Source of all values: a machine-learned model estimating the named method's output, not calculations or measurements. Some random noise has been added.

For Mg(0001) on W-ended W2B(001) (CuAl2 structure) with 5.4e14 atoms/cm² of H trapped beneath the film (remark: not checked against measurements), the work of separation (relaxed separated slabs minus the joined interface, per unit area, with the impurity on its preferred side) at the ML-estimated r2SCAN level of theory is about 2.3 J/m2.
The entry for the TiN(001)-on-pseudobrookite-type Ta3N5(110) interface carrying an amount of O equivalent to 0.27 ML (remark: not checked against measurements) records the ML-estimated r2SCAN relaxed work of separation (cost per unit area of detaching the film, with the impurity on the more favourable face) as 0.85 J/m².
The ML-estimated r2SCAN+rVV10 result for the work of separation (relaxed separated slabs minus the joined interface, per unit area, with the impurity on its preferred side) of NiAl(110) on Si-ended 312 MAX-type Ti3SiC2(0001) with S impurities at 6.7e14 cm⁻² where the two meet (remark: this method has passed no lab check, and failed one on pairs that react) is 1.1 J/m².
For the Ta(110)/WSi2(101) (molybdenum disilicide structure) junction incorporating an amount of C equivalent to 1 ML (remark: not checked against measurements), ML-estimated r2SCAN gives the work of separation (relaxed separated slabs minus the joined interface, per unit area, with the impurity on its preferred side) as 1.7 J/m2.
ML-estimated r2SCAN relaxed interfacial work of separation for a film of CuZn(110) on Mg-ended KMgF3(001) (cubic perovskite structure) with F at a dose of 1.4e15 cm^-2 at the interface (remark: not checked against measurements): about 0.38 J/m².
In the case of Ni(001) in contact with ZrO2(-111) (baddeleyite structure) across an interface containing O impurities at 6.8e14 cm⁻² (remark: this method failed a lab check: a work of adhesion's change between two substrates), the interfacial work of separation (both surfaces relaxed, impurity retained by the one that binds it more strongly) from ML-estimated r2SCAN+rVV10 is about 1.3 J/m2.
Method: ML-estimated r2SCAN+rVV10; property: relaxed work of adhesion; structure: an interface holding 4.1 Mg atoms per square nanometre between Ca(111) and Al-ended Ti2AlC(0001) (211 MAX structure) (remark: this method has passed no lab check, and failed one on pairs that react); value: 1.6 J/m2.
We consider TiN(001)/B-ended MgB2(0001) (aluminium diboride structure) with 0.09 ML of P between film and substrate (remark: this method has passed no lab check, and failed one on pairs that react), for which the ML-estimated r2SCAN+rVV10 relaxed work of adhesion is 1.3 J/m2.
According to ML-estimated r2SCAN, the relaxed work of separation for HfO2(-111) (baddeleyite structure) coated with Pt(001), with 3.1 atoms of F per square nanometre at the boundary (remark: not checked against measurements) equals 1.0 J/m².
The table lists the ML-estimated r2SCAN work of adhesion (energy per area to part the interface into relaxed surfaces, leaving the impurity where the energy is lower) for K(110) in contact with Sc-ended ScB2(0001) (aluminium diboride structure) across an interface containing H at 2.7 atoms per nm² (remark: not checked against measurements) as 0.5 J/m².
